Machine-learning estimates, not calculations

Q: What does estimated r2SCAN+rVV10 give for the antiperovskite potassium auride oxide (110)/cubic xenon(110) interface?
A: The work of separation is 0.1 J/m².

Q: What does estimated r2SCAN+rVV10 give for the rhombohedral strontium nitride bromide (10-14)/trigonal SrMg2Sb2(0001) interface?
A: The work of separation is 1 J/m².

Task: estimate the estimated r2SCAN+rVV10 result for the L10 NbIr(101)/4H silicon carbide (11-20) interface (remark: this method failed a lab check: work of separation).
Answer: work of separation 4 J/m²

Q: What does estimated r2SCAN+rVV10 give for P42/nmc HfO2(101) on Pnnm FeAs2(001)?
A: The work of separation is 1.1 J/m².

Q: What does estimated r2SCAN+rVV10 give for the cubic TaIr3(111)/hexagonal Ti2GaC(0001) interface?
A: The work of separation is 5.6 J/m².

Q: What does estimated r2SCAN+rVV10 give for the cubic calcium sulfide (100)/perovskite potassium magnesium hydride (100) interface?
A: The work of separation is 0.4 J/m².

Q: What does estimated r2SCAN+rVV10 give for the AlB2-type ThNi2(0001)/hexagonal Ti2InN(0001) interface?
A: The work of separation is 4.9 J/m².

Q: What does estimated r2SCAN+rVV10 give for the C15 ScNi2(111)/cubic BaNbO3(100) interface?
A: The work of separation is 2.9 J/m².

Task: estimate the estimated r2SCAN+rVV10 result for the cubic dysprosium dihydride (111)/cubic calcium oxide (100) interface (remark: this method failed a lab check: work of separation).
Answer: work of separation 0.6 J/m²

Q: What does estimated r2SCAN+rVV10 give for the zinc-blende aluminum antimonide (111)B/hexagonal cadmium sulfide (0001)A interface?
A: The work of separation is 1.6 J/m².

Task: estimate the estimated r2SCAN+rVV10 result for P63/mmc Tc(0001) on Fm-3m Rh(110).
Answer: work of separation 4.9 J/m²

Q: What does estimated r2SCAN+rVV10 give for the L12 VRh3(100)/tetragonal iron platinum (101) interface?
A: The work of separation is 4.7 J/m².